1. Lu2Ti2O7(110) (Fd-3m)/CaF2(110) (Fm-3m): ML-r2SCAN+rVV10 (remark: this method failed a lab check) ideal work of separation (W_sep) 1.17 J/m^2
2. MnPt(001) (P4/mmm)/BeAl2O4(100) (Pnma): ML-r2SCAN+rVV10 (remark: this method failed a lab check) ideal work of separation (W_sep) 2.08 J/m^2
3. In(101) (I4/mmm)/InSbS3(001) (Pnma): ML-r2SCAN+rVV10 (remark: this method failed a lab check) ideal work of separation (W_sep) 0.36 J/m^2
4. Li(100) (Im-3m)/ThSe(100) (Fm-3m): ML-r2SCAN+rVV10 (remark: this method failed a lab check) ideal work of separation (W_sep) 0.87 J/m^2
5. Ac(111) (Fm-3m)/Cu2ZnSiTe4(001) (I-42m): ML-r2SCAN+rVV10 (remark: this method failed a lab check) ideal work of separation (W_sep) 2.13 J/m^2
6. W(100) (Im-3m)/V3Ge(111) (Pm-3n): ML-r2SCAN+rVV10 (remark: this method failed a lab check) ideal work of separation (W_sep) 6.26 J/m^2
7. F-43m BN(110) on C2/m As2Te3(001): ML-r2SCAN+rVV10 (remark: this method failed a lab check) ideal work of separation (W_sep) 0.31 J/m^2
8. K(110) (Im-3m)/GeTe(110) (Fm-3m): ML-r2SCAN+rVV10 (remark: this method failed a lab check) ideal work of separation (W_sep) 0.78 J/m^2
9. P63/mmc Ti3AlC2(0001) on P63/mmc BN(0001): ML-r2SCAN+rVV10 (remark: this method failed a lab check) ideal work of separation (W_sep) 1.10 J/m^2
10. Fm-3m Au(110) on P21/c TaON(11-1): ML-r2SCAN+rVV10 (remark: this method failed a lab check) ideal work of separation (W_sep) 1.02 J/m^2
11. Al(111) (Fm-3m)/CrB4(001) (Pnnm), coincidence cell 2: ML-r2SCAN+rVV10 (remark: this method failed a lab check) ideal work of separation (W_sep) 3.19 J/m^2
12. NiAl(110) (Pm-3m)/4H SiC(10-10): ML-r2SCAN+rVV10 (remark: this method failed a lab check) ideal work of separation (W_sep) 2.84 J/m^2
13. InSiTe3(0001) (P-31m)/SiC2N4(100) (Pn-3m), coincidence cell 2: ML-r2SCAN+rVV10 (remark: this method failed a lab check) ideal work of separation (W_sep) 0.37 J/m^2
14. MgSc2S4(110) (Fd-3m)/InGaP2(112) (P-4m2) [zincblende (110)]: ML-r2SCAN+rVV10 (remark: this method failed a lab check) ideal work of separation (W_sep) 0.78 J/m^2
15. MnAl(201) (P4/mmm)/V2AlC(0001) (P6_3/mmc): ML-r2SCAN+rVV10 (remark: this method failed a lab check) ideal work of separation (W_sep) 4.30 J/m^2
16. P42/mnm GeO2(100) on R-3m RbNdO2(0001), fit 2: ML-r2SCAN+rVV10 (remark: this method failed a lab check) ideal work of separation (W_sep) 0.45 J/m^2
17. PdSb2(110) (Pa-3)/CaMg2As2(10-11) (P-3m1): ML-r2SCAN+rVV10 (remark: this method failed a lab check) ideal work of separation (W_sep) 0.79 J/m^2
18. Fm-3m TbTe(100) on P4/nmm ZrSiS(001): ML-r2SCAN+rVV10 (remark: this method failed a lab check) ideal work of separation (W_sep) 0.88 J/m^2
19. C2221 Y3TaO7(010) on R-3 MgTiO3(0001), fit 2: ML-r2SCAN+rVV10 (remark: this method failed a lab check) ideal work of separation (W_sep) 1.58 J/m^2
20. C2/m Pt3Si(11-1) on Pm-3m HfIr3(111), fit 3: ML-r2SCAN+rVV10 (remark: this method failed a lab check) ideal work of separation (W_sep) 4.60 J/m^2
21. CuI(110) (F-43m)/HgF2(100) (Fm-3m): ML-r2SCAN+rVV10 (remark: this method failed a lab check) ideal work of separation (W_sep) 1.06 J/m^2
22. NaBr(110) (Fm-3m)/LaGaO3(001) (Pnma), coincidence cell 2: ML-r2SCAN+rVV10 (remark: this method failed a lab check) ideal work of separation (W_sep) 0.79 J/m^2
23. Hf(0001) (P6_3/mmc)/YRh2(100) (Fd-3m): ML-r2SCAN+rVV10 (remark: this method failed a lab check) ideal work of separation (W_sep) 4.37 J/m^2
24. NdRhO3(100) (Pnma)/AgIn5Se8(001) (P-42m): ML-r2SCAN+rVV10 (remark: this method failed a lab check) ideal work of separation (W_sep) 0.82 J/m^2